Approximate values from a learned model (not calculations)

| Compound | Space group | Functional | Largest spin moment within a sphere [μB] |
|---|---|---|---|
| tetragonal Co4GaAl5 | #123 | ML-DFT (r2SCAN) | 0.71 |